According to ML-r2SCAN+rVV10 and r2SCAN, tetragonal SnMgAg2S4 (P-42m) has a dimensionless Fröhlich hole–phonon coupling constant of 0.87. At the ML-DFT (r2SCAN) level, monoclinic K3ScB2O6 (P21/m) shows a dimensionless Fröhlich hole–phonon coupling constant of 6.8.